Estimated by a model fitted to DFT

We ran ML-predicted DFT-HSE06 on the Be-H pair (Be_{i}–H_{i}) in cubic indium oxide and found that its Eb for (Be_{i}-H_{i})^{+} from Be_{i}^{2+} + H_{i}^{+} + 2 e⁻ (positive means attraction) is -0.23 eV.
We ran ML-predicted DFT-HSE06 on Si on Hf's site next to Te on O's site in HfZrO4 (Pc) (an ordered alloy) (remark: shallow levels aren't counted) and found that its transition level ε(6+/8+) measured from the VBM is 0.51 eV.
We ran ML-predicted DFT-HSE06 on the Sn-Zr pair (SnAl–ZrAl) in AlN (aluminum nitride) and found that its Eb for (Sn_{Al}-Zr_{Al})^{2+} from Sn_{Al}^{+} + Zr_{Al}^{+} (positive means attraction) is -0.55 eV.
When the Li-Ti pair (LiSi–TiSi) in sinoite (disilicon dinitride oxide) is calculated with ML-DFT-HSE06, the Eb for neutral defects (positive means attraction) is 0.74 eV.
We ran estimated DFT-HSE06 on Fe on Si's site next to Sr on Si's site in α-quartz SiO2 (P3221) (remark: shallow levels aren't counted) and found that its transition level ε(0/+) measured from the VBM is 1.15 eV.
We ran ML-DFT-HSE06 on the Re-Zr pair (ReSi–ZrSi) in β-silicon nitride (No. 176) (remark: shallow levels aren't counted) and found that its transition level ε(3-/2-) measured from the VBM is 5.46 eV.
When the Y-O pair (Y_{Hf}–O_{i}) in m-hafnium oxide is calculated with surrogate DFT-HSE06, the Eb for (Y_{Hf}-O_{i})^{+} from Y_{Hf}^{-} + O_{i}^{2+} (positive means attraction) is 0.94 eV.
We ran ML-predicted DFT-HSE06 on the Nb-O pair (NbAl–OAs) in AlAs (aluminum arsenide) (remark: shallow levels aren't counted) and found that its transition level ε(-/0) measured from the VBM is 1.49 eV.
When the Al-Si pair (AlSn–SiSn) in rutile tin dioxide (No. 136) is calculated with ML-estimated DFT-HSE06, the Eb for Fermi energy at the conduction band edge (positive means attraction) is 0.07 eV.
When P on Si's site next to interstitial vanadium (V, which isn't a vacancy) in 4H-SiC (P63mc) is calculated with surrogate DFT-HSE06 (remark: shallow levels aren't counted), the transition level ε(+/2+) measured from the VBM is 1.66 eV.
When Si on C's site next to interstitial Li in C (Fd-3m) is calculated with estimated DFT-HSE06 (remark: shallow levels aren't counted), the transition level ε(0/+) measured from the VBM is 4.32 eV.
We ran ML-DFT-r2SCAN on vanadium migration by the vacancy mechanism in Rh (Fm-3m) (fcc, on Rh's site, paired with a vacancy of Rh) and found that its migration barrier is 1.67 eV.
We ran estimated DFT-HSE06 on the In-Be pair (In_{Zr}–Be_{i}) in baddeleyite (zirconia) and found that its Eb for neutral defects (positive means attraction) is 3.81 eV.
We ran surrogate DFT-HSE06 on Zn on Ge's site next to interstitial Cr in diamond-cubic Ge (Fd-3m) and found that its Eb for neutral defects (positive means attraction) is 2.3 eV.
We ran estimated DFT-HSE06 on the Be-Ga pair (BeSn–GaSn) in alpha-tin monoxide and found that its Eb for (Be_{Sn}-Ga_{Sn})^{-} from Be_{Sn}^{0} + Ga_{Sn}^{-} (positive means attraction) is 0.18 eV.
When N on B's site next to Se on N's site in h-BN (P63/mmc) is calculated with estimated DFT-HSE06 (remark: shallow levels aren't counted), the transition level ε(0/+) measured from the VBM is 2.96 eV.
We ran ML-predicted DFT-HSE06 on Hf on Ga's site next to Nb on Ga's site in zinc-blende GaP (F-43m) and found that its Eb for (Hf_{Ga}-Nb_{Ga})^{0} from Hf_{Ga}^{+} + Nb_{Ga}^{-} (positive means attraction) is 0.54 eV.
When vacancy-mediated Zn diffusion on the Ti sublattice in anatase titanium dioxide (6- charge state) is calculated with ML-estimated DFT-HSE06, the migration barrier is 2.13 eV.
We ran estimated DFT-HSE06 on the B-S pair (BSi–SGe) in zinc-blende Si0.5Ge0.5 (ordered alloy phase) (remark: shallow levels aren't counted) and found that its transition level ε(-/0) measured from the VBM is 1.04 eV.
When the Si-N pair (Si_{O}–N_{i}) in theta-alumina (No. 12) is calculated with estimated DFT-HSE06, the Eb for (Si_{O}-N_{i})^{3+} from Si_{O}^{2+} + N_{i}^{+} (positive means attraction) is 3.9 eV.
When vacancy-mediated Sr diffusion on the Ca sublattice in fluorite-type calcium fluoride (2- charge state) is calculated with ML-estimated DFT-HSE06, the migration barrier is 2.54 eV.
When interstitial Pd (Pd_{i}) diffusion in bixbyite scandium oxide (4+ charge state) is calculated with ML-DFT-HSE06, the migration barrier is 2.13 eV.
We ran ML-estimated DFT-HSE06 on the Cu-Si pair (Cu_{i}–Si_{i}) in Si (silicon) (remark: shallow levels aren't counted) and found that its transition level ε(0/+) measured from the VBM is 0.46 eV.
When Mn on In's site next to a vacancy of Ga in CuAu-I ordered InGaAs2 (P-4m2) (an ordered alloy) is calculated with ML-predicted DFT-HSE06 (remark: shallow levels aren't counted), the transition level ε(-/0) measured from the VBM is 0.09 eV.